ML estimates for possibly hypothetical materials

We ran ML-r2SCAN+rVV10 on a Rh2P(100) (Fm-3m)/ScF3(100) (Pm-3m) junction (remark: this method failed a lab check) and found that its ideal work of separation is 0.73 J m-2.
When Al2Ti3Si2O13 in P31m is calculated with ML-hybrid DFT (HSE06), the predicted VBM–CBM gap is 4.30 eV.